Neural-network predictions for possibly hypothetical materials (not simulated directly):

With ML-r2SCAN, we obtain for the silver cadmium telluride Ag6CdTe2 (space group P-62m) (remark: probably metallic, and in good metals electrons carry most of the heat) a glass limit of κ_lat of 0.394 W/m·K.
With ML-r2SCAN+U, we obtain for Ge2SiF8 (space group C2/m) a glass limit of κ_lat of 0.674 W/m·K.
With ML-r2SCAN, we obtain for Ge2Ni3Cu (space group P4/mmm) (remark: probably metallic, and in good metals electrons carry most of the heat) a glass limit of κ_lat of 0.98 W/m·K.
Calculations on V6Fe7Co42MoRu7 (space group P-6m2) with ML-r2SCAN (remark: probably metallic, and in good metals electrons carry most of the heat) yield a glass limit of κ_lat of 1.40 W/m·K.
With ML-r2SCAN, we obtain for the La-Li-Ag compound LaLiAg2 (space group P4/mmm) (remark: probably metallic, and in good metals electrons carry most of the heat) a glass limit of κ_lat of 0.457 W/m·K.
With ML-r2SCAN, we obtain for the Ca-Ta-Os compound CaTaOs2 (space group P4/mmm) (remark: probably metallic, and in good metals electrons carry most of the heat) a glass limit of κ_lat of 0.741 W/m·K.
With ML-r2SCAN, we obtain for Ho2RhSi2 (space group C2/m) (remark: probably metallic, and in good metals electrons carry most of the heat) a glass limit of κ_lat of 0.829 W/m·K.
With ML-r2SCAN, we obtain for LiWCr4 (space group F-43m) (remark: probably metallic, and in good metals electrons carry most of the heat) a glass limit of κ_lat of 1.21 W/m·K.